Task: estimate the ML-r2SCAN+rVV10 with HSE06 band edges result for a substitutional F impurity at the Se site (FSe) in AsCdSeY [P-3] (remark: further charges may be stable).
Answer: transition level above valence band (+1/0) 1.24 eV

Q: What does ML-HSE06 with spin-orbit coupling where it matters, over all directions give for Mg2CdO3 [P-3m1]?
A: The mean electron effective mass is 0.33 electron masses.

Task: estimate the ML-r2SCAN with hybrid band edges result for the monolayer WSe2/amorphous Nb0.5Zr0.5O1.64N0.41 interface (remark: a learned potential made the glass; this method failed a lab check).
Answer: electron barrier -0.19 eV

Q: What does ML-DFT-HSE06 give for N on S's site in Cu2SiSeS2 [Imm2] (remark: further charges may be stable)?
A: The transition level above valence band (0/-1) is 0.27 eV.

Q: What does ML-DFT-r2SCAN give for a neutral O vacancy (Vac(O)) in OSe2SrV [C2/m] (under oxygen-rich conditions)?
A: The formation energy is 3.94 eV.

Task: estimate the ML-r2SCAN with hybrid band edges result for the GaN/amorphous Al0.5Be0.5O1.5Er0.17 interface (remark: a learned potential made the glass; this method failed a lab check; 4f levels left out).
Answer: electron barrier 2.51 eV

Q: What does ML-r2SCAN+rVV10 give for amorphous 52.5Nb2O5-33.3CaO-14.2Ta2O5 (mol%) (remark: a learned potential made the glass)?
A: The formation energy is -2.99 eV/atom.

Task: estimate the ML-r2SCAN+rVV10 result for the (001) surface of Tl3B3Se10 [P-1] (from the bulk band edges).
Answer: ionization potential 5.00 eV

Q: What does ML-DFT-r2SCAN give for Mn2Fe17P3 [R-3m]?
A: The shear modulus is 64 GPa.

Task: estimate the ML-DFT-r2SCAN result for Ni2Si deposited on Cd2SeTe(001).
Answer: interface energy 1.48 J/m²

Task: estimate the ML-DFT-r2SCAN result for a neutral S vacancy (VS) in lanthanum copper oxysulfide [P4/nmm] (under sulfur-rich conditions).
Answer: formation energy 3.06 eV

Q: What does ML-r2SCAN+rVV10 with HSE06 band edges give for Ba(110) deposited on LaOCl(001)?
A: The electron barrier is 0.40 eV.